- TaON (P21/c): ML-r²SCAN effective mass of holes 1.45 m_e
- Ac2LaCs3Te6 (C2/m): ML-r2SCAN+rVV10 effective mass of holes 0.91 m_e
- PtNiS2Cl2 (R-3m): ML-r2SCAN+rVV10 effective mass of holes 2.14 m_e
- C15H11AgCl3N5O3 (P-1): ML-r2SCAN+rVV10 effective mass of holes 8.8 m_e
- Mg(SrO3)2·2H2O (P21/c): ML-r2SCAN+rVV10 effective mass of holes 9.6 m_e
- ordered Cs0.5K0.5H2 (P1): ML-r²SCAN effective mass of holes 1.91 m_e
- AgRbKP (P21/m): ML-r2SCAN+rVV10 effective mass of holes 3.5 m_e
- C14H14MgB4S2 (Pca21): ML-r2SCAN+rVV10 effective mass of holes 4.0 m_e
- MgSr3SiN4 (Pnna): ML-r²SCAN effective mass of holes 2.06 m_e
- VLiCl4 (C2/m): ML-r2SCAN+rVV10 effective mass of holes 5.8 m_e
- GaBiO3 (P63/mmc): ML-r2SCAN+U effective mass of holes 1.36 m_e
- WRb2Cl4F2 (C2/m): ML-r2SCAN+U effective mass of holes 11.2 m_e
- ThLi2Cs2S4 (C2/m): ML-r2SCAN+rVV10 effective mass of holes 1.97 m_e
- W3HfK2O12 (P21): ML-r²SCAN effective mass of holes 5.9 m_e
- ordered Cs0.25K0.5Na0.25H (Cmcm): ML-r²SCAN effective mass of holes 3.23 m_e
- ZnCuF4 (Cmmm): ML-r2SCAN+U effective mass of holes 4.3 m_e
- AlMnCrO4 (I4/mmm): ML-r2SCAN+U effective mass of holes 2.71 m_e
- TiSr6O8 (Fm-3m): ML-r²SCAN effective mass of holes 1.95 m_e
- Rb3MnS3 (P21/c): ML-r2SCAN+rVV10 effective mass of holes 10.0 m_e
- ordered Ba3.5Sr0.5P2O (C2): ML-r2SCAN+rVV10 effective mass of holes 0.75 m_e
- SrLi8Ge2As2N2O11 (C2/m): ML-r²SCAN effective mass of holes 4.8 m_e
- CoSn2F11 (Iba2): ML-r2SCAN+U effective mass of holes 13.6 m_e
- Li3Bi(PO4)2 (C2/m): ML-r²SCAN effective mass of holes 2.13 m_e
- Li2Te16WO37 (P2): ML-r2SCAN+rVV10, averaged at 300 K ⟨mh*⟩ 5.9 m_e